the tetragonal Ba3SiO5(001)/rhombohedral RbLuS2(0001) heterojunction was studied in ML-r2SCAN+rVV10 with HSE06 band edges, where its ΔEv (Ba3SiO5 relative to RbLuS2) equals 0.0 eV.

the Ti3FeRh4 (001) surface in P2/c was studied in ML-r²SCAN, where its surface energy σ equals 2.2 J m⁻².

Within ML-r2SCAN+rVV10, cubic PdSb2(100)/orthorhombic Sr2Sn(100), lattice match 2 (remark: this method failed a lab check) is found to have a separation work of 1.2 J m⁻².

Within ML-r2SCAN+U, CoRhTaO6 in P4_2nm is found to have an E_f of -1.8 eV/atom.